Surrogate-model predictions:

ML-r2SCAN+rVV10 run on amorphous Si79Co21 oxynitride with 34% N (remark: a learned potential made the glass) finished: density = 2.99 g/cm³
ML-r2SCAN+rVV10 run on a-Ag65Ge12As11Se12 (at.%) (remark: a learned potential made the glass) finished: density = 8.16 g/cm³
ML-r2SCAN+rVV10 run on amorphous Si38Y37B13Al12 oxynitride with 15% N (remark: a learned potential made the glass) finished: density = 3.69 g/cm³
ML-r2SCAN+rVV10 run on a-In9Si51Te40 (at.%) (remark: a learned potential made the glass) finished: density = 4.27 g/cm³
ML-r²SCAN run on a-Fe46Ta5B49 (at.%) (remark: a learned potential made the glass) finished: density = 7.55 g/cm³
ML-r2SCAN+rVV10 run on a-(HfO2)0.479(TiO2)0.375(SrO)0.104(Ta2O5)0.042 (remark: a learned potential made the glass) finished: density = 6.92 g/cm³
ML-r2SCAN+rVV10 run on amorphous In50Zn32Sn18 oxide (remark: a learned potential made the glass) finished: density = 6.54 g/cm³
ML-r2SCAN+rVV10 run on a-(Al2O3)0.398(SiO2)0.374(Sc2O3)0.146(La2O3)0.081 (remark: a learned potential made the glass) finished: density = 3.48 g/cm³
ML-r2SCAN+rVV10 run on amorphous Se69Ta16La15 oxide (remark: a learned potential made the glass) finished: density = 5.03 g/cm³
ML-r2SCAN+rVV10 run on a-Ge49Te27Se24 (at.%) (remark: a learned potential made the glass) finished: density = 5.19 g/cm³
ML-r2SCAN+rVV10 run on a-(SiO2)0.684(B2O3)0.257(Al2O3)0.059 (remark: a learned potential made the glass) finished: density = 2.09 g/cm³
ML-r2SCAN+rVV10 run on a-(TiO2)0.93(Na2O)0.07 (remark: a learned potential made the glass) finished: density = 3.80 g/cm³
ML-r2SCAN+rVV10 run on amorphous Si45In55 (remark: a learned potential made the glass) finished: density = 5.52 g/cm³
ML-r2SCAN+rVV10 run on a-Si0.68Al0.26Ba0.06O1.102N0.472 (remark: a learned potential made the glass) finished: density = 2.94 g/cm³
ML-r2SCAN+rVV10 run on amorphous Ge71Sr29 oxide (remark: a learned potential made the glass) finished: density = 4.35 g/cm³
ML-r2SCAN+rVV10 run on a-As51Te9Se40 (at.%) (remark: a learned potential made the glass) finished: density = 4.63 g/cm³
ML-r²SCAN run on Co59Mo6B20C15 amorphous alloy (at.%) (remark: a learned potential made the glass) finished: density = 8.03 g/cm³
ML-r2SCAN+rVV10 run on a-Ga13Ag12Si33S42 (at.%) (remark: a learned potential made the glass) finished: density = 3.53 g/cm³
ML-r2SCAN+rVV10 run on amorphous Sb58W18Sn17Bi7 oxide (remark: a learned potential made the glass) finished: density = 6.22 g/cm³
ML-r2SCAN+rVV10 run on a-Ga23Ta4Se70S3 (at.%) (remark: a learned potential made the glass) finished: density = 4.66 g/cm³
ML-r2SCAN+rVV10 run on amorphous Hf43Sn29In28 oxide (remark: a learned potential made the glass) finished: density = 7.90 g/cm³
ML-r2SCAN+rVV10 run on amorphous Ga85Zr11Ca4 oxynitride with 67% N (remark: a learned potential made the glass) finished: density = 5.29 g/cm³
ML-r2SCAN+rVV10 run on a-(La2O3)0.43(SiO2)0.438(Al2O3)0.133 (remark: a learned potential made the glass) finished: density = 4.96 g/cm³
ML-r2SCAN+rVV10 run on a-(La2O3)0.552(Ta2O5)0.352(TeO2)0.095 (remark: a learned potential made the glass) finished: density = 6.98 g/cm³